formula  symmetry  system  theory  remark  result
amorphous Si89La11 oxynitride with 22% N  -  -  ML-r²SCAN  a learned potential made the glass  estimated band gap including tail states 3.5 eV
Fm-3m Cs2GeF6(111) on R3m InSe(0001)  -  -  ML-r2SCAN+rVV10  this method failed a lab check  work of separation (WoS) 0.2 J/m^2
trigonal TiHf2Se2S4  P3m1, No. 156  -  ML-HSE  -  estimated bandgap energy 0.7 eV
Cu(111) on C49-structured TiSi2(001)  -  -  ML-r2SCAN+rVV10  this method failed a lab check  interfacial cleavage energy 3.1 J/m^2
Fe in the Pt matrix (T = 400 K)  -  -  ML-r²SCAN  -  GB segregation free energy 0.1 eV
Ta2NiS6 (2L)  -  -  ML-r2SCAN+rVV10  this method failed a lab check  reversible work of separation per unit interface area 0.33 J/m^2
monoclinic Hf2RhIrAs2  Pm, No. 6  hydrogen interstitial defect, under the most favorable growth conditions for the defect  ML-r2SCAN with HSE06 band edges  further charges may be stable  defect formation energy with E_F halfway between the VBM and CBM 1.4 eV
film of tetragonal CoSn2(110) on Rb2Pt(111) (Fm-3m)  -  -  ML-r2SCAN+rVV10  this method failed a lab check  work of separation (WoS) 0.9 J/m^2